Estimated by a model fitted to DFT

| Compound | Space group | System | Method | Remark | Result |
|---|---|---|---|---|---|
| α-quartz SiO2 | P3221 | As_Si-Cu_i pair | ML-predicted HSE06 | - | binding energy (positive if they attract) (Fermi level at the valence band's top) -2.2 eV |
| LaAlO3 | - | interstitial Fe with charge +1, rhombohedral | estimated HSE06 | - | long-range migration barrier 1.86 eV |
| monoclinic HfO2 | - | Te substituting for O in the first coordination shell of one Ti atom in place of a host Hf atom | estimated HSE06 | shallow levels aren't counted | (+4/+2) level measured from the valence band maximum 1.47 eV |
| monoclinic ZrO2 | P21/c | F in place of one O atom paired with a Na atom occupying a Zr site | surrogate HSE06 | - | energy lowering upon pairing, F_O(+1) + Na_Zr(+1) → F_O–Na_Zr(+2) 0.33 eV |
| sphalerite-type CdTe | - | nearest-neighbor pair of a carbon interstitial and a Na_Cd substitution | ML-estimated HSE06 | - | binding energy (positive if they attract) (Fermi level at mid-gap) 0.5 eV |
| alpha-Al2O3 | R-3c | Ge on Al's site next to Te on O's site | surrogate HSE06 | - | binding energy of the complex formed via Ge_Al(+1) + Te_O(0) → Ge_Al–Te_O(+1) 0.67 eV |
| wurtzite BeO | - | nearest-neighbor pair of a K atom at an interstitial site and a missing Be atom | ML-HSE06 | - | binding energy (positive if they attract) (between neutral defects) 9.62 eV |
| zinc-blende GaAs | - | 1NN complex of substitutional Al on the Ga site with Te substituting for As | ML-predicted HSE06 | - | fixed-charge binding energy for Al_Ga(0) + Te_As(+1) → Al_Ga–Te_As(+1) -0.01 eV |
| β-Si3N4 | - | iodine at a nitrogen site next to a silicon vacancy | ML-estimated HSE06 | shallow levels aren't counted | -2/-3 level, VBM-referenced 4.46 eV |
| alpha-quartz GeO2 | P3121 | complex of Fe replacing a Ge atom and an extra, interstitial N atom | estimated HSE06 | - | binding energy of the +1 complex 1.24 eV |
| InGaZnO4 | P2/m | Al_In-B_Ga pair, an ordered alloy | estimated HSE06 | - | binding energy of the pair in charge state +1 0.1 eV |
| diamond cubic Si | - | H_i-K_i complex | ML-HSE06 | shallow levels aren't counted | (+2/0) level measured from the valence band maximum 0.19 eV |
| tetragonal SrTiO3 | - | Si on O's site next to interstitial Ni | ML-predicted HSE06 | - | pair binding energy at total charge +8 -0.2 eV |
| bixbyite In2O3 | - | As at a site normally held by In with Si substituting for In as its nearest neighbour | ML-predicted HSE06 | - | equilibrium binding energy at mid-gap 0.19 eV |
| 2H-MoS2 | P63/mmc | Sr on Mo's site next to interstitial vanadium (V, which isn't a vacancy) | estimated DFT-HSE06 | - | E_b (Sr_{Mo}²⁻ + vanadiumᵢ²⁺ -> (Sr_{Mo}-vanadiumᵢ)⁰, positive means attraction) 1.82 eV |
| zinc-blende InP | - | complex of one Sc atom in place of a host In atom and substitutional Re on the In site at nearest-neighbour separation | ML-estimated HSE06 | - | binding energy (positive if they attract) (Fermi level at the conduction band's bottom) 0.04 eV |